Estimated by a model fitted to DFT

[ML-hybrid DFT (HSE06)] cubic silicon carbide [F-43m], I_i migration, 3C, q=-1: migration barrier = 1.46 eV
[ML-predicted hybrid DFT (HSE06)] monoclinic hafnium oxide [P21/c], Al_Hf–Sr_Hf center: association energy (Al_Hf^× + Sr_Hf^× ⇌ (Al_Hf–Sr_Hf)^×, positive means attraction) = 1.73 eV